Ti2CrP3 [P-3] | ML-r2SCAN | cohesive energy with spin-orbit coupling: 4.87 eV/atom
Ba3Ga2Bi2 [C2/m, no. 12] | ML-r2SCAN | permittivity at 633 nm (ε1): 7.6
ordered Na0.5Rb1.5S [P21/m, no. 11] | ML-HSE06 | predicted least direct gap: 3.12 eV
BaCo4O8 [C2/m, no. 12] | ML-r2SCAN+U shifted to the HSE06 gap | onset of direct absorption at 1 per μm: 2.56 eV
C5H4CuO4 [P41212, no. 92] | ML-r2SCAN+rVV10 | electron density of states mass: 17.2 m_e
Pb16H12O2 [P21, no. 4] | ML-r2SCAN+rVV10 shifted to the HSE06 gap | birefringence at long wavelengths: 0.270
ordered SrPd2Sn1.5Ge0.5 [P-4m2, no. 115] | ML-r2SCAN | sunlight absorbed by an opaque piece: 31.0 %
Ba2ScO3Br [P4/nmm, no. 129] | ML-r2SCAN | Debye temperature of the mean phonon frequency: 440 K
Sr4Mg3Ca [P4/mmm, no. 123] | ML-r2SCAN | highest plasma frequency: 3.81 eV
MgPd4Cu3 [P4/mmm, no. 123] | ML-r2SCAN | volume: 13.8 Å³/atom
YCo2SiTe [Cmmm, no. 65] | ML-r2SCAN | rms Fermi velocity: 3.57 ×10⁵ m/s
Ba2Mg4Si3Ge6 [P4/nmm, no. 129] | ML-r2SCAN | rms Fermi velocity: 6.74 ×10⁵ m/s
MnIn2GeO6 [C2/c, no. 15] | ML-r2SCAN+U | Curie Weiss temperature: -18 K
GdAgCr2O8 [P-3m1, no. 164] | ML-r2SCAN with spin–orbit coupling | valence spin splitting: 0.00 meV
Zr2Cr8TePd5W [Pbam, no. 55] | ML-r2SCAN | states at the Fermi level: 0.546 per eV per atom
Mg3PdZn2 [Cmmm] | ML-r2SCAN | reflectance (550 nm): 82.2 %